Q: What does ML-r²SCAN give for Co1 Ge2 Mn1 (P6₃/mmc)?
A: The rigidity modulus is 66 GPa.

Q: What does an ML model of a dielectric-dependent hybrid + spin-orbit coupling give for the β-(Al₀.₁₂₅Ga₀.₈₇₅)₂O₃/β-Ga₂O₃ heterojunction, coherently strained to (2̄01)-oriented β-Al₁.₂₅In₀.₅Ga₀.₂₅O₃ (remark: this method failed a lab check)?
A: The band offset VBM(β-Al₀.₂₅Ga₁.₇₅O₃) − VBM(β-Ga₂O₃) is -0.01 eV.

Q: What does ML-r2SCAN+rVV10 give for C₂₀H₁₄F₂N₂ (P2₁/c)?
A: The mh* is 5.7 mₑ.

Q: What does ML-r²SCAN give for a neutral Ca vacancy in Ca2 N2 Ni1 (I4/mmm) (Ca-rich regime)?
A: The defect formation enthalpy ΔHf is 5.93 eV.